We used a machine-learned model to estimate what the named method would give for every value below; these are not calculations or measurements. Some random noise has been added.

Checked the surrogate HSE06 pair dissociation energy (energy needed to split the neutral pair into isolated neutral defects) for the 1NN complex of a single Fe atom replacing Si with interstitial N in silicon and got 1.6 eV.
Within the surrogate HSE06 approximation, the interstitial-to-cluster binding energy for an interstitial Co atom trapped by a vacancy decorated with two Zn on adjacent substitutional sites in Ge (remark: all defects neutral) takes the value about 2.1 eV.
Within the surrogate HSE06 approximation, the neutral-pair binding energy for a complex of a substitutional Se atom and the Ag_Ge substitutional defect at nearest-neighbour separation in Ge takes the value 2.0 eV.
Result for the nearest-neighbour pair of W substituting for Ge and a single Ga atom replacing Ge in SiGe, ordered as zinc blende (the real alloy is random), surrogate HSE06 level, neutral complex binding energy: 0.6 eV.
For the total binding energy (energy released on assembling the neutral cluster from isolated neutral defects) of a vacancy decorated with one In and three Se on adjacent substitutional sites in germanium, surrogate HSE06 yields 7.3 eV.
The entry for Si (Fd-3m) containing interstitial O and substitutional Be on the Si site as nearest neighbours records the surrogate HSE06 neutral-state binding energy as 1.2 eV.
Surrogate HSE06 puts the total vacancy-dopant binding energy for a vacancy decorated with two Al and two Sn on adjacent substitutional sites in Si (remark: all defects neutral) at 3.9 eV.
Property: neutral binding energy (referenced to the two isolated neutral defects, positive if pairing is favoured); system: a complex of interstitial Co and a single O atom replacing Ge at nearest-neighbour separation in SiGe, ordered as zinc blende (the real alloy is random); surrogate HSE06 value: 2.05 eV.
In the surrogate HSE06 description of In on a host lattice site directly beside a substitutional H atom in Ge (Fd-3m), the binding energy (drop in energy from two distant neutral defects to one neutral pair) is 1.04 eV.
Result for the Ni-on-Ge substitution and H on the Si sublattice on neighbouring sites in SiGe, surrogate HSE06 level, pair binding energy (neutral charge states, negative if unbound): about 1.38 eV.
Property: binding energy (cost of moving the two defects far apart, all species neutral); system: Mg occupying one Si site and the O_i defect in adjacent positions in the Si (Fd-3m) lattice; surrogate HSE06 value: 1.32 eV.
With surrogate HSE06, the interstitial binding energy (relative to the existing neutral cluster and a distant neutral interstitial, positive if bound) for the H interstitial attached to the vacancy-centred TeV cluster in silicon is 2.8 eV.
System: a single Ba atom replacing Si and Ca at a site normally held by Si in adjacent positions in the SiGe, ordered as zinc blende (the real alloy is random) lattice; functional: surrogate HSE06; defect binding energy (pair and separate parts all uncharged, positive means bound): 1.5 eV.
